compound & theory & remark & result \\
\hline
P4/nmm LaOBr(001) on Cmce Ba2PdF6(100) & ML-r2SCAN+rVV10 with HSE06 band edges & - & valence-band offset (LaOBr minus Ba₂PdF₆) 0.42 eV \\
MgCN₂(011̄2) with a LiF(100) overlayer & ML-r2SCAN+rVV10 with HSE06 band edges & - & valence-band offset (LiF minus MgCN₂) -4.15 eV \\
Si(110) with a SrZnO₂(101) overlayer & ML-r2SCAN+rVV10 with HSE06 band edges & - & valence-band offset (SrZnO₂ minus Si) -2.04 eV \\
P-3m1 Tm2O2S(0001) on R-3m MgCN2(01-12) & ML-r2SCAN+rVV10 with HSE06 band edges & 4f levels left out & valence-band offset (Tm₂O₂S minus MgCN₂) 0.38 eV \\
BaSnO₃(100) with an InGaSb₂(100) [zincblende (110)] overlayer & ML-r2SCAN+rVV10 with HSE06 band edges & - & valence-band offset (InGaSb₂ minus BaSnO₃) 2.86 eV \\
P(010) with a SrF₂(111) overlayer & ML-r2SCAN+rVV10 with HSE06 band edges & - & valence-band offset (SrF₂ minus P) -4.94 eV \\
Ca₄P₂O(001) with a cubic HfO₂(111) overlayer & ML-r2SCAN+rVV10 with HSE06 band edges & - & valence-band offset (HfO₂ minus Ca₄P₂O) -3.30 eV \\
LiRhO₂(101̄4) with a RbCl(100) overlayer & ML-r2SCAN+rVV10 with HSE06 band edges & - & valence-band offset (RbCl minus LiRhO₂) -2.70 eV \\
NbRuSb(110) with a SnO(001) overlayer & ML-r2SCAN+rVV10 with HSE06 band edges & - & valence-band offset (SnO minus NbRuSb) 0.19 eV \\
R-3 CaPdF6(01-12) on R-3m AgScO2(0001) & ML-r2SCAN+rVV10 with HSE06 band edges & - & valence-band offset (CaPdF₆ minus AgScO₂) -2.98 eV \\
SrGd₂O₄(001) with a SrMg₂Sb₂(0001) overlayer & ML-r2SCAN+rVV10 with HSE06 band edges & 4f levels left out & valence-band offset (SrMg₂Sb₂ minus SrGd₂O₄) 3.12 eV \\
ZnSe(110) with a Ba₂PCl(101̄4) overlayer & ML-r2SCAN+rVV10 with HSE06 band edges & - & valence-band offset (Ba₂PCl minus ZnSe) 0.66 eV \\
AlInP₂(112) [zincblende (110)] with a Ho₂O₃(110) overlayer & ML-r2SCAN+rVV10 with HSE06 band edges & 4f levels left out & valence-band offset (Ho₂O₃ minus AlInP₂) -2.30 eV \\
Ba₂PbO₄(001) with a RbPrSe₂(101̄4) overlayer & ML-r2SCAN+rVV10 with HSE06 band edges & 4f levels left out & valence-band offset (RbPrSe₂ minus Ba₂PbO₄) 1.62 eV \\
SrTiN₂(001) with a CaCd₂As₂(101̄1) overlayer & ML-r2SCAN+rVV10 with HSE06 band edges & - & valence-band offset (CaCd₂As₂ minus SrTiN₂) 0.91 eV \\
GaSb(110) with an AgBr(110) overlayer & ML-r2SCAN+rVV10 with HSE06 band edges & - & valence-band offset (AgBr minus GaSb) -1.54 eV \\
K₂PtS₂(013) with a tetragonal BaTiO₃(100) overlayer & ML-r2SCAN+rVV10 with HSE06 band edges & - & valence-band offset (BaTiO₃ minus K₂PtS₂) -2.34 eV \\
P4/nmm LaCuOS(001) on P-31m CaSb2O6(10-12) & ML-r2SCAN+rVV10 with HSE06 band edges & - & valence-band offset (LaCuOS minus CaSb₂O₆) 3.47 eV \\
AgI(110) with a SrF₂(111) overlayer & ML-r2SCAN+rVV10 with HSE06 band edges & - & valence-band offset (SrF₂ minus AgI) -3.67 eV \\
CaHBr(001) with a ZnGa₂O₄(110) overlayer & ML-r2SCAN+rVV10 with HSE06 band edges & - & valence-band offset (ZnGa₂O₄ minus CaHBr) -1.09 eV \\
Si(111) with a GaF₃(112̄0) overlayer, lattice match 2 & ML-r2SCAN+rVV10 with HSE06 band edges & - & valence-band offset (GaF₃ minus Si) -6.04 eV \\
MgAl₂O₄(100) with an InGaP₂(001) [zincblende (100)] overlayer & ML-r2SCAN+rVV10 with HSE06 band edges & - & valence-band offset (InGaP₂ minus MgAl₂O₄) 3.46 eV \\
P-62m NaO(10-10) on P31c Ge3N4(10-10) & ML-r2SCAN+rVV10 with HSE06 band edges & - & valence-band offset (NaO minus Ge₃N₄) -0.31 eV \\
CuBSe₂(110) with a ScF₃(110) overlayer & ML-r2SCAN+rVV10 with HSE06 band edges & - & valence-band offset (ScF₃ minus CuBSe₂) -5.88 eV \\
BeO(101̄0) with a ZnGeO₃(0001) overlayer & ML-r2SCAN+rVV10 with HSE06 band edges & - & valence-band offset (ZnGeO₃ minus BeO) 0.44 eV \\
NaHoS₂(101̄4) with a LiBr(100) overlayer & ML-r2SCAN+rVV10 with HSE06 band edges & 4f levels left out & valence-band offset (LiBr minus NaHoS₂) -1.11 eV \\
Pd₃P₂S₈(0001) with a cubic CdSe(110) overlayer & ML-r2SCAN+rVV10 with HSE06 band edges & - & valence-band offset (CdSe minus Pd₃P₂S₈) 1.17 eV \\
GaAs(100) with a GaP(110) overlayer & ML-r2SCAN+rVV10 with HSE06 band edges & - & valence-band offset (GaP minus GaAs) -0.46 eV \\
RbF(100) with a RbCl(100) overlayer & ML-r2SCAN+rVV10 with HSE06 band edges & - & valence-band offset (RbCl minus RbF) 0.98 eV \\
GaS(0001) with a Ba₂NF(0001) overlayer & ML-r2SCAN+rVV10 with HSE06 band edges & - & valence-band offset (Ba₂NF minus GaS) 1.64 eV \\
P-43m Cu3TaSe4(110) on I4/mcm KN3(101) & ML-r2SCAN+rVV10 with HSE06 band edges & - & valence-band offset (Cu₃TaSe₄ minus KN₃) 1.63 eV \\
DyCl₃(010) with a MgBr₂(0001) overlayer & ML-r2SCAN+rVV10 with HSE06 band edges & 4f levels left out & valence-band offset (MgBr₂ minus DyCl₃) 0.53 eV \\